# Predictions of a model fitted to DFT for real and hypothetical materials (not simulated directly)

ML-r2SCAN gives Ti13Ru8Pb3Se4 (space group R-3m) a predicted energy band gap of 0.00 eV.

ML-HSE06 predicts that NaNiVO4 (space group Imma) has an ε_inf of 3.94.

ML-r2SCAN gives Ta2Co on Ge(110) a specific interface energy γi of 0.76 J/m^2.

ML-HSE06 + spin-orbit coupling predicts that Si0.46875Ge0.53125/In0.3125Ga0.6875P0.9375Sb0.0625 on Si0.25Ge0.75(001) (remark: this method failed a lab check) has a band offset VBM(Si0.46875Ge0.53125) − VBM(In0.3125Ga0.6875P0.9375Sb0.0625) of 0.38 eV.

ML-r2SCAN+rVV10 gives bilayer Zn2AsTe2 (remark: this method failed a lab check) an interfacial work of separation of 0.308 J/m^2.

ML-r2SCAN gives Cs4MgCdPb2 (space group C2/m) a shear modulus of elasticity of 4.64 GPa.

ML-r2SCAN+rVV10 gives Cs2Rb4Y3Cu3P6 (space group R3) a shear modulus of elasticity of 12.6 GPa.

ML-r2SCAN+rVV10 with HSE06 band edges predicts that the interface between Zn (0001) and LiAlO2 (100) has a Schottky barrier to the conduction band of 2.31 eV.